Estimates, from a fitted model

Columns: ML-estimated transverse sound velocity [km/s]; ML-estimated bulk modulus [GPa]; ML-estimated energy of formation [eV per atom]
RhAsS: 3.5 157 -0.73
Ba0.92Ni4Sb4.3Sn7.7 (Im-3): 2.4 83 -0.33
Ni4Sb2.68Sn9.32: 2.2 85 -0.21
ZrFSi (P6₃/mmc): 3.9 127 -2.07
Pb₂PtYb: 1.4 76 -0.64
Mo₃Pt₂Si: 2.8 284 -0.39
Cs₀.₁₈K₂.₈₂P (P6₃/mmc): 1.9 16.0 -0.40
Hf₀.₇₅Ti₀.₂₅: 2.1 102 -0.03
MgTl2Sb2Te4S: 1.5 27.7 -0.39
PrOF: 3.0 122 -4.16
Mg₂Si₀.₂₃₇C₀.₅₅₃Sn₀.₂N₀.₀₁: 4.8 69 -0.15
B₂CO: 8 203 -1.18
Ti₃.₈Cu₀.₂C₂.₆₈: 5.2 195 -0.87
GeSiCMo: 3.7 174 -0.14
ScCd₃Br₉: 1.4 18.0 -1.32
TlSbO₂ (P4₁): 1.4 26.3 -1.16
Cu₂Ga₀.₀₂Ge₀.₉₈Se₃: 2.1 51 -0.30
Zn₂RuTiO₆: 3.2 176 -2.03
LuNi₀.₉₇Co₀.₀₃Sb: 2.6 107 -0.91